Predictions of a model fitted to DFT (not calculations)

[ML-r2SCAN+rVV10] Ga₂AgBiS₄ (space group Fddd, #70): estimated band gap = 1.07 eV
[ML-HSE06] AlSnSbO₆ (space group P3̄1c, #163): electronic permittivity = 3.74
[ML-HSE06] Cu₂CSe₃ (space group P2, #3): estimated band gap = 0.25 eV
[ML-r2SCAN+rVV10 with HSE06 band edges] tetragonal SnO(001)/trigonal Te(101̄0): valence offset (film less substrate) = 0.07 eV
[ML-HSE06] La₂Pd₂O₇ (space group Fd3̄m, #227): estimated band gap = 1.95 eV
[ML-r2SCAN] Nd3ScMnS7 (space group P63): mean electron mass = 2.8 m_e
[ML-r2SCAN] Cs2Mg2SeS2 (space group P1), (301) surface, from the bulk band edges: ionization energy = 4.36 eV
[ML-r2SCAN and r2SCAN+rVV10] Ca2Cd2TeSe2S (space group P-1): static permittivity = 12.1
[an ML model of a dielectric-dependent hybrid+SOC] β-Al1.5In0.25Ga0.25O3/β-Al0.5In0.5GaO3 on β-AlIn0.25Ga0.75O3(001) (remark: this method failed a lab check): hole barrier from the first layer into the second = -0.54 eV
[ML-HSE06] palladium(II) diphosphate (space group C2/m, #12): estimated band gap = 2.79 eV
[ML-r2SCAN] Y₂Ga₃Si (space group Pmm2, #25), neutral vacancy on the Si sublattice, Si-rich regime: defect formation energy = 1.67 eV
[ML-r2SCAN] LaAuSnGe2 (space group I4mm): shear modulus = 18.6 GPa
[ML-r2SCAN+rVV10] P63/mmc Tb(0001) on Fm-3m Li3Sb(100) (remark: this method failed a lab check): work of separation = 1.29 J/m²
[ML-r2SCAN+rVV10] Co(0001)/polar orthorhombic hafnia-type HfO₂(210) (remark: this method failed a lab check): work of separation = 1.45 J/m²
[ML-r2SCAN and r2SCAN+rVV10] C₁₀H₂₄ClP₂NaO₅ (space group C2, #5): static permittivity = 3.92
[ML-r2SCAN+rVV10] two-layer Bi₂TeSe₂ slab (remark: this method failed a lab check): work of separation = 0.291 J/m²